Surrogate-model predictions for possibly hypothetical materials (not first-principles results):

With ML-r²SCAN+rVV10, we obtain for Ba3H2Si2O6 (space group R-3m, no. 166) an estimated energy gap of 5.0 eV.
With ML-r²SCAN with HSE06 band edges, we obtain for N on O's site in NiCO3 (space group Pmmn) (remark: further charges may be stable) a (0/+) charge transition level above the VBM of 0.3 eV.